Estimated by a model fitted to DFT

Crystal & System & Theory & Remark & Result \\
\hline
4H-SiC & Ge_C-Si_C pair & ML-estimated HSE06 & shallow levels aren't counted & +1/0 thermodynamic level (from VBM) 0.83 eV \\
baddeleyite (ZrO2) & P_Zr-Y_Zr pair & ML-estimated HSE06 & shallow levels aren't counted & 0/-2 charge-state transition energy above the VBM 4.33 eV \\